Surrogate-model predictions

C (Fd-3m), diffusion of the As_C-V_C complex, diamond-cubic, 2+ charge state by ML-estimated DFT (r2SCAN) -> migration barrier 9.22 eV
WS2 (P63/mmc), diffusion of interstitial Te, bulk 2H, 1+ charge state by ML-DFT (r2SCAN) -> migration barrier 1.12 eV
GaSb (F-43m), Co migration by the interstitial mechanism, zinc-blende, charge +1 by ML-hybrid DFT (HSE06) -> migration barrier 0.48 eV
Sc2O3 (Ia-3), Br migration by the interstitial mechanism, bixbyite, charge +1 by surrogate DFT (r2SCAN) -> migration barrier 1.57 eV
ZnO (P63mc), diffusion of interstitial Sr, wurtzite, 2+ charge state by ML-predicted DFT (r2SCAN) -> migration barrier 0.64 eV
HfSiO4 (I41/amd), Pd migration by the interstitial mechanism, zircon-type, charge +3 by ML-estimated DFT (r2SCAN) -> migration barrier 0.88 eV
Au, nitrogen–vacancy pair moving on the gold sublattice by ML-DFT (r2SCAN) -> migration barrier 0.58 eV
TiC (Fm-3m), diffusion of the In_C-V_C complex, rock-salt by ML-predicted DFT (r2SCAN) -> migration barrier 5.77 eV
TiO2 (P42/mnm), Al migration by the interstitial mechanism, rutile, charge +1 by estimated DFT (r2SCAN) -> migration barrier 1.23 eV
La2O3 (P-3m1), Bi migration by the interstitial mechanism, hexagonal, charge +3 by ML-estimated DFT (r2SCAN) -> migration barrier 1.33 eV
ZrO2 (P42/nmc), diffusion of interstitial W, tetragonal, 1+ charge state by surrogate DFT (r2SCAN) -> migration barrier 1.84 eV
CdTe (F-43m), diffusion of interstitial W, zinc-blende, 3+ charge state by ML-estimated DFT (r2SCAN) -> migration barrier 1.28 eV